Provenance: each value below was estimated by a machine-learned model emulating the named method, and none was calculated or measured. Some random noise has been added.

The incremental binding energy (separate cluster and interstitial minus the combined complex, all neutral) for an interstitial Ti atom attached to a vacancy decorated with one In on adjacent substitutional sites in germanium, according to estimated HSE06, is 2.9 eV.
This section concerns the Sb(0001)/GaN(11-20) (wurtzite structure) junction incorporating an amount of S equivalent to 1.14 ML (remark: not checked against measurements), whose work of separation (relaxed, with the impurity staying on whichever surface gives the lower energy) in estimated r2SCAN is 0.1 J/m2.
Next is the interface between Co(0001) and spinel-type MgGa2O4(001) containing H at a coverage of 1/4 ML (remark: not checked against measurements), where estimated r2SCAN puts the work of separation after relaxation at 0.73 J/m2.
The short answer is that the estimated r2SCAN dopant segregation energy (best interface site relative to the semiconductor interior, negative if the interface is preferred) for interstitial O at the interface that Si(001) forms with amorphous HfTiO4 (remark: an idealized interface; a learned potential made the glass) is 0.0 eV.
Going by estimated HSE06, the binding energy for the nearest-neighbour pair of an extra S atom between lattice sites and substitutional Ga on the Y site in Y2O3 (remark: all defects neutral) should be about 1.99 eV.
Note that the estimated r2SCAN segregation energy (dopant energy at the best interface site minus that inside the semiconductor) for an interstitial Sc atom at the interface of ZrGe on Si(111) (remark: an idealized interface) is -1.34 eV.
Applied to Se on a host lattice site placed at the TiPt8-on-Si(110) interface (remark: an idealized interface), estimated r2SCAN gives the interface segregation energy (lowest-energy interface site minus semiconductor bulk site) as -2.0 eV.
The segregation energy per atom (most stable interface position minus a position inside the semiconductor) obtained with estimated r2SCAN for the As_Si substitutional defect at the Si(001) face beneath a layer of NbCr2 (remark: an idealized interface) is -1.15 eV.
Estimated HSE06 | the nearest-neighbour configuration of the Pd-on-Al substitution and an empty La lattice site in rhombohedral LaAlO3 | pair dissociation energy (energy needed to split the neutral pair into isolated neutral defects) | 0.52 eV
Within estimated HSE06, the pair binding energy (energy of the isolated neutral defects minus that of the neutral pair) for the Cu interstitial and an extra Co atom between lattice sites side by side in silicon comes to about 1.2 eV.
[estimated HSE06] The defect-defect binding energy for a complex of the N_i defect and the Be_Si substitutional defect at nearest-neighbour separation in silicon (remark: all defects neutral) is 2.2 eV.
Note that the estimated r2SCAN best-site segregation energy (interface minus semiconductor interior) for P on a host lattice site at an interface site in the HfW2/Si(110) stack (remark: an idealized interface) is -1.59 eV.
Modelling an interface between amorphous SrO and SiGe(001) containing substitutional Bi (remark: an idealized interface; a learned potential made the glass) with estimated r2SCAN, one finds that the interface segregation energy (referenced to the dopant inside the semiconductor, negative if the best interface site attracts it) is -0.30 eV.
Estimated HSE06 predicts the neutral complex binding energy for the Al-on-Ca substitution as a nearest neighbour of Ga occupying one Ca site in CaF2 to be 1.01 eV.
Evaluating the interface segregation energy for substitutional Ge at the Si(001) face beneath a layer of amorphous Ga0.7La0.3O1.5 (remark: an idealized interface; a learned potential made the glass) with estimated r2SCAN gives about -0.2 eV.
For the binding energy of a defect pair in SiGe, ordered as zinc blende (the real alloy is random) with one Y atom in place of a host Ge atom next to Au on the Ge sublattice (remark: all defects neutral), estimated HSE06 yields about 1.22 eV.
